Rough figures, taken from calculations and perturbed at random.

Question: For Cu migration by the vacancy mechanism in Ru (P63/mmc, hcp, on Ru's site, paired with a vacancy of Ru), what is the vacancy–solute binding energy (positive values indicate attraction) in approximate r2SCAN? Answer: 0.2 eV.
For a system consisting of SrCl₂(110) deposited on InSe(0001) (P6₃/mmc), the approximate r2SCAN+rVV10 with HSE06 band edges valence-band edge of SrCl₂ above that of InSe is about -1.3 eV.
Our approximate HSE06 estimate of the three-dimensional migration energy for diffusion of interstitial Mn in rhombohedral TaLiO₃ (+2 charge state, unpaired electrons: 5) is 2.75 eV.
We report the approximate HSE06 pairing energy for neutral pair from neutral constituents (positive = bound) for a S–vacancy defect pair (S_N–V_B) in BN (F-43m) (remark: S_N–v_B(0) has rearranged away from the named sites) as about 7.14 eV.
We report the approximate r2SCAN+rVV10 with HSE06 band edges conduction-band edge of Mg₂V₂O₇ above that of ZrO₂ for Mg₂V₂O₇(001) deposited on monoclinic ZrO₂(110) as -2.78 eV.
Based on approximate r2SCAN+rVV10, the Wad (unrelaxed) for monolayer PtSe2 on Os(0001) is estimated at 1.80 J/m2.
Here the three-dimensional migration energy for Zn migration by the interstitial mechanism in GaSb (F-43m, zinc-blende, charge 0) (remark: At the lowest form or the saddle a carrier is only weakly bound, and spreads over much of the supercell) is given by approximate HSE06 as about 1.41 eV.
For As replacing N at the interface between In₀.₂₅Ga₀.₇₅N and the GaN(0001) substrate (2.85×10¹⁴ per cm²), we find the approximate r2SCAN dopant energy in bulk In₀.₂₅Ga₀.₇₅N relative to bulk GaN to be -0.3 eV.
[approximate PBE0] The transition level ε(0/-2) measured from the VBM for a substitutional Sn impurity at the Si site (Sn_Si) in β-Si₃N₄ is about 4.61 eV.
With approximate r2SCAN, the three-dimensional migration energy for diffusion of interstitial Ca in zinc-blende BN (+2 charge state) (remark: In r2SCAN a form with the displaced host atom further from the guest, or the host further rearranged, lies up to 0.3 eV below the lowest compact form) is about 2.45 eV.
The approximate r2SCAN prediction for the grain boundary segregation free energy of Fe in Mo at 800 K is about -0.5 eV.
The approximate r2SCAN number for the impurity energy in bulk germanium relative to bulk silicon of the O interstitial at the interface between Ge and the Si(110) substrate (1.59×10¹⁴ per cm²) is about 1.56 eV.
The change in electron Schottky barrier height obtained with approximate r2SCAN (Ansatz, on VASP's structure) for the C-on-Ge substitutional defect with 5 Ti and 1 Ge neighbours in the amorphous Ti₀.₅₀(Si,Ge)0.50 overlayer on Si₀.₅Ge₀.₅ (contact sample 13, site 1) is about 0.19 eV.
For a Zr–vacancy defect pair (Zr_Al–V_N) in AlN, the transition level ε(+2/+1) measured down from the CBM at the approximate HSE06 level of theory is 3.17 eV.
